Predictions of a model fitted to DFT for real and hypothetical materials (not simulated directly).

With an ML model of a learned potential, we obtain for amorphous As60Al21Sc19 oxide a density of 3.5 g/cm³.

With an ML model of a learned potential, we obtain for melt-quenched amorphous silicon scandium aluminum oxynitride (Sc/(Si+Sc+Al) = 0.41, Al/(Si+Sc+Al) = 0.14, N/(N+O) = 0.31) a density of 3.2 g/cm³.